Surrogate-model predictions

We ran estimated DFT-HSE06 on N migration by the interstitial mechanism in HfO2 (space group Pca21) (polar orthorhombic, charge +5) and found that its migration barrier is 1.04 eV.
When gallium diffusing interstitially in α-quartz SiO$_{2}$ (space group P3$_{2}$21, #154) (q=+1) is calculated with ML-predicted DFT-HSE06, the migration barrier is 0.37 eV.